Estimates from a network trained on simulations for real and hypothetical materials.

With ML-HSE06, we obtain for the point defect Hᵢ in chalcopyrite-type CuPN₂ (remark: further charges may be stable) a transition level above valence band (+1/0) of 1.9 eV. With ML-r2SCAN with HSE06 band edges, we obtain for the point defect Va_F in CdTaF₇ (P2₁/m) (remark: further charges may be stable) a transition level above valence band (+1/0) of 6.0 eV. Calculations on the point defect Cl_O in Ra₃La₂O₆ (I4/mmm) with ML-HSE06 (remark: further charges may be stable) yield a transition level above valence band (+1/0) of 3.4 eV. With ML-HSE06, we obtain for F on O's site in CaAu2O4 (I41/a) (remark: further charges may be stable) a transition level above valence band (+1/0) of 2.1 eV. With ML-HSE06, we obtain for the point defect Teᵢ in LiSbTeO₆ (R3) (remark: further charges may be stable) a transition level above valence band (+1/0) of 3.3 eV. Calculations on the point defect Al_Mg in MgCdSe₂ (P4̄m2) with ML-HSE06 (remark: further charges may be stable) yield a transition level above valence band (+1/0) of 2.5 eV. Calculations on the point defect C_O in ScNbO₄ (Pnc2) with ML-HSE06 (remark: further charges may be stable) yield a transition level above valence band (+1/0) of 3.3 eV. Calculations on the point defect Va_Be in Y₂Be₃B₆O₁₅ (Cc) with ML-DD-RSH-CAM (remark: further charges may be stable) yield a transition level above valence band (+1/0) of 2.1 eV. With ML-HSE06, we obtain for the point defect W_Nb in Nb₂MoO₈ (P1) (remark: further charges may be stable) a transition level above valence band (+1/0) of 2.8 eV. Calculations on the point defect Y_In in YInOS (P4/nmm) with ML-r2SCAN with HSE06 band edges (remark: further charges may be stable) yield a transition level above valence band (+1/0) of 0.8 eV. With ML-r2SCAN with HSE06 band edges, we obtain for the point defect Laᵢ in CaLa₂HfO₆ (R3) (remark: further charges may be stable) a transition level above valence band (+1/0) of 5.1 eV. With ML-r2SCAN with HSE06 band edges, we obtain for the point defect Sn_Sb in Sr₃Al₃Ge₂SbO₁₄ (P321) (remark: further charges may be stable) a transition level above valence band (+1/0) of 0.7 eV. With ML-HSE06, we obtain for Co on Cu's site in CuAsO4 (C2/m) (remark: further charges may be stable) a transition level above valence band (+1/0) of 0.3 eV. Calculations on the point defect C_O in TeO₂ (Fdd2) with ML-HSE06 (remark: further charges may be stable) yield a transition level above valence band (+1/0) of 2.2 eV. Calculations on the point defect Va_As in MgZnSi₂As₂N₂ (P3m1) with ML-r2SCAN with HSE06 band edges (remark: further charges may be stable) yield a transition level above valence band (+1/0) of 0.6 eV. Calculations on the point defect Se_P in Co₂Cu₃P₅N₁₀ (I4̄2d) with ML-HSE06 (remark: further charges may be stable) yield a transition level above valence band (+1/0) of 2.0 eV. Calculations on Na on Ac's site in NaAcSe2 (R-3m) with ML-DD-RSH-CAM (remark: further charges may be stable) yield a transition level above valence band (+1/0) of 0.8 eV. With ML-HSE06, we obtain for Cr on In's site in In2S3 (I41/amd) (remark: further charges may be stable) a transition level above valence band (+1/0) of 0.4 eV. With ML-HSE06, we obtain for the point defect Nd_Sr in Sr₃InRhO₆ (R3̄c) (remark: further charges may be stable; 4f levels left out) a transition level above valence band (+1/0) of 2.8 eV. Calculations on the point defect W_N in Ti₃O₃N₂ (Cmcm) with ML-DD-RSH-CAM (remark: further charges may be stable) yield a transition level above valence band (+1/0) of 2.9 eV. With ML-HSE06, we obtain for N on Ni's site in NiN2S2 (C2/m) (remark: further charges may be stable) a transition level above valence band (+1/0) of 0.4 eV. With ML-DD-RSH-CAM, we obtain for the point defect Zr_In in AgInSe₂ (I4̄2d) (remark: further charges may be stable) a transition level above valence band (+1/0) of 1.3 eV. With ML-DD-RSH-CAM, we obtain for the point defect Hᵢ in Li₂W₂O₇ (P1̄) (remark: further charges may be stable) a transition level above valence band (+1/0) of 4.7 eV. With ML-HSE06, we obtain for the point defect Teᵢ in RbErTe₂ (R3̄m) (remark: further charges may be stable; 4f levels left out) a transition level above valence band (+1/0) of 0.2 eV.